formula, space group, method, A^U
trigonal Ca₈LaZn₉Pd₃Pt₃, P3m1, ML-DFT (r2SCAN), 0.24
β1-K₂ThF₆, -, ML-DFT (r2SCAN), 0.3
monoclinic C₁₂H₁₄CuF₂N₂O₈, C2/m, ML-r2SCAN+rVV10, 5
orthorhombic Ba₃VAsIr₅Pt₉, Cmme, ML-DFT (r2SCAN), 0.3
tetragonal BiCoMn₂O₆, P4₂/n, ML-r2SCAN+U, 0.5
orthorhombic KZnF₃, Cmcm, ML-DFT (r2SCAN), 0.3
orthorhombic Nb₅Si₂Sb, Pmmn, ML-DFT (r2SCAN), 0.17
monoclinic Mg₂[Al₂O₄(OH)](OH), P2₁/c, ML-DFT (r2SCAN), 0.3